Crystal; Method; Result
orthorhombic PtGe₂(110) on top of β-Co(100); ML-r2SCAN+rVV10; Φ(PtGe₂) − Φ(Co) 0.05 eV
Ibam Ti6Ge5(110) on Fm-3m HfN(100); ML-r2SCAN+rVV10; Φ(Ti₆Ge₅) − Φ(HfN) 2.46 eV